Surrogate-model predictions

We ran estimated HSE06 on one Ga atom in place of a host Ti atom immediately neighbouring Se on the O sublattice in anatase TiO2 (remark: shallow levels aren't counted) and found that its distance of the +5/+3 level below the conduction band is 2.19 eV.
We ran estimated HSE06 on the Re_Si-Fe_i pair in α-quartz SiO2 (remark: shallow levels aren't counted) and found that its ε(+2/+1) measured down from the conduction band edge is 5.26 eV.